# Values estimated by a neural network for materials that may not exist (not simulated directly)

| formula | symmetry | case | method | remark | result |
|---|---|---|---|---|---|
| rhombohedral LiRhO2(10-14)/tetragonal tantalum phosphide (103) | - | - | ML-r²SCAN+rVV10 | this method failed a lab check | W_sep 2.19 J/m² |
| PbZr0.25Ti0.75O3/YScO3 on LaAl0.25In0.75O3(001) | - | - | an ML model of a dielectric-dependent hybrid with spin–orbit coupling | this method failed a lab check | valence band offset Ev(first layer) − Ev(second layer) 0.88 eV |
| amorphous SiO2/HfO2 with an oxide layer of 75% Eu and 25% Po | - | - | ML-DFT (r2SCAN) | a learned potential made the glass; this method failed a lab check; the HfO2 is largely crystalline | gate threshold voltage shift -0.708 V |
| potassium samarium molybdenum oxide KSmMo2O8 | I-4 | - | ML-DFT (r2SCAN) | - | r2SCAN-BTE orientationally averaged lattice thermal conductivity at 300 K in the isotopically pure limit 2.81 W/m-K |
| AcBi2O4I | P-1 | - | ML-DFT (r2SCAN) | - | rigidity modulus 23.8 GPa |
| amorphous Ge51Te33Se16 | - | - | ML-r²SCAN+rVV10 | a learned potential made the glass | formation energy per atom 0.02 eV per atom |
| potassium strontium plutonium fluoride K2SrPuF8 | R-3m | - | ML-hybrid DFT (HSE06) | - | estimated Eg 3.95 eV |
| Ir-Cu-Ga compound Ir2CuGa3 | C2 | (100)-oriented surface | ML-DFT (r2SCAN) | - | E_vac − EF 4.69 eV |
| CaHfO3/K0.5Na0.5TaO3 on Ba0.5Sr0.5Zr0.25Ge0.75O3(001) | - | - | an ML model of a dielectric-dependent hybrid with spin–orbit coupling | this method failed a lab check | valence band offset Ev(first layer) − Ev(second layer) -0.13 eV |
| Sc4Ti5V6Ni8B12 | Cm | - | ML-DFT (r2SCAN) | - | plasma frequency 1.92 eV |
| a-Ge38In20Se42 | - | - | ML-r²SCAN with HSE06's shift | a learned potential made the glass; this method failed a lab check | estimated Tauc bandgap Eg 0.48 eV |
| Ti-Tc-Ru compound Ti3Tc2Ru | P4/mmm | - | ML-DFT (r2SCAN) | - | bulk modulus B0 216 GPa |